Surrogate-model predictions

| compound | theory | remark | result |
|---|---|---|---|
| W<sub>2</sub>B(001)/YN(100) stack | estimated r2SCAN+rVV10 | this method failed a lab check: work of separation | work of separation per unit area 2.66 J/m2 |
| P4/mmm CoPt(001) on Pm-3m K3AuO(110) | estimated r2SCAN+rVV10 | this method failed a lab check: work of separation | work of separation per unit area 0.59 J/m2 |
| MnAs(10-10)/Cs<sub>2</sub>HgO<sub>2</sub>(001) stack | estimated r2SCAN+rVV10 | this method failed a lab check: work of separation | work of separation per unit area 0.29 J/m2 |
| P4/nmm BaHfN2(001) on Fm-3m NaBr(100) | estimated r2SCAN+rVV10 | - | work of separation per unit area 0.65 J/m2 |
| CoSi(110)/PtSi(100) stack | estimated r2SCAN+rVV10 | - | work of separation per unit area 3.22 J/m2 |
| BaNiF<sub>6</sub>(11-20)/PtS(110) stack | estimated r2SCAN+rVV10 | - | work of separation per unit area 0.66 J/m2 |
| Ag<sub>2</sub>SO<sub>4</sub>(011)/ilmenite-type CaSnO<sub>3</sub>(10-14) stack | estimated r2SCAN+rVV10 | - | work of separation per unit area 1.22 J/m2 |
| TiAl(110)/hexagonal ZnS(10-10) stack | estimated r2SCAN+rVV10 | this method failed a lab check: work of separation | work of separation per unit area 1.41 J/m2 |
| Sr<sub>2</sub>NBr(10-14)/CsF(110) stack | estimated r2SCAN+rVV10 | - | work of separation per unit area 0.47 J/m2 |
| ThNi<sub>2</sub>(10-11)/Pd<sub>3</sub>Te<sub>2</sub>(010) stack | estimated r2SCAN+rVV10 | - | work of separation per unit area 2.67 J/m2 |
| BaAu<sub>2</sub>O<sub>4</sub>(101)/MgF<sub>2</sub>(110) stack | estimated r2SCAN+rVV10 | - | work of separation per unit area 0.82 J/m2 |
| tetragonal ZrO<sub>2</sub>(001)/Sc<sub>2</sub>O<sub>2</sub>S(0001) stack | estimated r2SCAN+rVV10 | - | work of separation per unit area 1.21 J/m2 |
| Fddd TiSi2(001) on R-3c Al2O3(0001) | estimated r2SCAN+rVV10 | this method failed a lab check: work of separation | work of separation per unit area 1.46 J/m2 |
| Sb(0001)/NbRu(110) stack | estimated r2SCAN+rVV10 | - | work of separation per unit area 2.15 J/m2 |
| Pt<sub>6</sub>Si<sub>5</sub>(001)/HfTe<sub>2</sub>(0001) stack | estimated r2SCAN+rVV10 | - | work of separation per unit area 0.83 J/m2 |
| I4/mmm TiH2(101) on Cmcm ScSi(001) | estimated r2SCAN+rVV10 | - | work of separation per unit area 1.77 J/m2 |
| ZrAl<sub>3</sub>(101)/TmTl(100) stack | estimated r2SCAN+rVV10 | - | work of separation per unit area 2.64 J/m2 |
| Al(111) on Zr-ended SrZrO3(010) (orthorhombic perovskite structure) | estimated r2SCAN+rVV10 | this method failed a lab check: a work of adhesion's change between two substrates | interface separation energy 1.16 J/m2 |
| Ca(111)/Co<sub>2</sub>AlSi<sub>2</sub>(0001) stack | estimated r2SCAN+rVV10 | - | work of separation per unit area 2.99 J/m2 |
| Ni<sub>3</sub>S<sub>2</sub>(21-31)/β-W(110) stack | estimated r2SCAN+rVV10 | - | work of separation per unit area 3.53 J/m2 |
| ThRh<sub>3</sub>(100)/MgSiAs<sub>2</sub>(001) stack | estimated r2SCAN+rVV10 | this method failed a lab check: work of separation | work of separation per unit area 4.28 J/m2 |
| WP<sub>2</sub>(010)/Sr<sub>2</sub>NI(10-11) stack | estimated r2SCAN+rVV10 | this method failed a lab check: work of separation | work of separation per unit area 0.74 J/m2 |
| Zr<sub>3</sub>GeO<sub>8</sub>(101)/K<sub>2</sub>SO<sub>4</sub>(001) stack | estimated r2SCAN+rVV10 | - | work of separation per unit area 0.87 J/m2 |
| Tl(10-10)/GeS(100) stack | estimated r2SCAN+rVV10 | this method failed a lab check: work of separation | work of separation per unit area 0.48 J/m2 |